Values estimated by a neural network for real and hypothetical materials (not simulated directly):

monoclinic Al2MgN4Ti (#7) by ML-DFT (r2SCAN) -> vib. free energy (600 K) 14 meV per atom
Ca2InBi5 (I4/mmm) by ML-r2SCAN+rVV10 -> elastic stiffness constant C66 14.2 GPa